Rough figures, taken from calculations and perturbed at random.

At the approximate r2SCAN+rVV10 with HSE06 band edges level, the ΔE_c (film relative to the substrate) for Pnma GeS(100) on P-3m1 SnS2(0001) is 1.5 eV.
The value we adopt for the approximate r2SCAN+rVV10 with HSE06 band edges ΔE_c (film relative to the substrate) of R-3m GeSb2Te4(0001) on Cmc21 Rb2S3(110) is about -1.98 eV.
Applied to NaN3 (01-12) (R-3m) with an AlGaAs2 (001) (P-4m2) [zincblende (100)] overlayer, approximate r2SCAN+rVV10 with HSE06 band edges gives the ΔE_c (film relative to the substrate) as -1.6 eV.
Approximate r2SCAN+rVV10 with HSE06 band edges puts the ΔE_c (film relative to the substrate) for SnSe (010) (Cmcm) with a Sc2O3 (100) (Ia-3) overlayer at 1.75 eV.
For reference, the approximate r2SCAN+rVV10 with HSE06 band edges ΔE_c (film relative to the substrate) for Fm-3m Ar(111) on P21/m V2O5(001) is about 6.20 eV.
With exchange and correlation described by approximate r2SCAN+rVV10 with HSE06 band edges, the ΔE_c (film relative to the substrate) for MgV2O6 (201) (C2/m) with a SrN2O6 (111) (Pa-3) overlayer is 0.97 eV.
The approximate r2SCAN+rVV10 with HSE06 band edges number for the ΔE_c (film relative to the substrate) of LaCuOSe (102) (P4/nmm) with a Bi2Al4O9 (100) (Pbam) overlayer is about -1.0 eV.
Checked the approximate r2SCAN+rVV10 with HSE06 band edges ΔE_c (film relative to the substrate) for BiInO3 (100) (Pna21) with an AlAs (110) (F-43m) overlayer and got about -0.4 eV.
The approximate r2SCAN+rVV10 with HSE06 band edges ΔE_c (film relative to the substrate) for Ge4As2Te7 (0001) (R-3m) with a HfGeTe4 (010) (Cmc21) overlayer is 0.06 eV.
Our approximate r2SCAN+rVV10 with HSE06 band edges estimate of the ΔE_c (film relative to the substrate) for P-1 HfZrO4(101) [baddeleyite (-101)] on I-42d CaGeN2(100) is about -0.8 eV.
Checked the approximate r2SCAN+rVV10 with HSE06 band edges ΔE_c (film relative to the substrate) for P21/c HfO2(10-1) on Pnma SrGd2O4(001) (remark: 4f levels left out) and got about 0.64 eV.
Applied to RuAs2 (101) (Pnnm) with a CdZnTe2 (001) (P-4m2) [zincblende (100)] overlayer, approximate r2SCAN+rVV10 with HSE06 band edges gives the ΔE_c (film relative to the substrate) as about 0.4 eV.
For the ΔE_c (film relative to the substrate) of Ca3PN (110) (Pm-3m) with a Ca3GeO (001) (Imma) overlayer, approximate r2SCAN+rVV10 with HSE06 band edges yields -0.14 eV.
Note that the approximate r2SCAN+rVV10 with HSE06 band edges ΔE_c (film relative to the substrate) for NiSi3P4 (101) (I-42m) with a ScAl3N4 (010) (Cm) [wurtzite (11-20)] overlayer is about 1.93 eV.
For Si (111) (Fd-3m) with a NbO2 (101) (I41/a) overlayer, we find the approximate r2SCAN+rVV10 with HSE06 band edges ΔE_c (film relative to the substrate) to be -0.48 eV.
